Estimated by a model fitted to DFT

MgAu(111) on diplatinum silicide (101) was studied in estimated r2SCAN+rVV10, where its work of separation equals 2.29 J/m².

Within estimated r2SCAN+rVV10, LuRh2(100) on thallium indium disulfide (10-10) (remark: this method failed a lab check: work of separation) is found to have a work of separation of 2.08 J/m².

copper(111) on KHgF3(110) was studied in estimated r2SCAN+rVV10 (remark: this method failed a lab check: work of separation), where its work of separation equals 1.59 J/m².

Within estimated r2SCAN+rVV10, PtCoO2(01-12) on fcc cobalt(110) is found to have a work of separation of 2.87 J/m².

Within estimated r2SCAN+rVV10, the Co2Si-type dinickel silicide (210)–scandium(0001) interface (remark: this method has passed no lab check, and failed one on pairs that react) is found to have a work of separation of 3.74 J/m².

niobium phosphide (103) on hexagonal gallium nitride (10-10) was studied in estimated r2SCAN+rVV10 (remark: this method failed a lab check: work of separation), where its work of separation equals 1.84 J/m².

Within estimated r2SCAN+rVV10, scandium fluoride (110) on praseodymium oxychloride (001) is found to have a work of separation of 0.68 J/m².

Within estimated r2SCAN+rVV10, lead chlorofluoride (001) on potassium zinc fluoride (110) is found to have a work of separation of 0.63 J/m².

Aem2 Ta3S2(010) on Fm-3m Ni(111) was studied in estimated r2SCAN+rVV10, where its work of separation equals 1.55 J/m².

Sc5Ge3(10-10) on Pt3Ge2(001) was studied in estimated r2SCAN+rVV10, where its work of separation equals 3.41 J/m².

Within estimated r2SCAN+rVV10, ZrNi3(10-11) on YbHg(100) is found to have a work of separation of 3.09 J/m².

Within estimated r2SCAN+rVV10, silver(111) on aluminum(110) is found to have a work of separation of 1.84 J/m².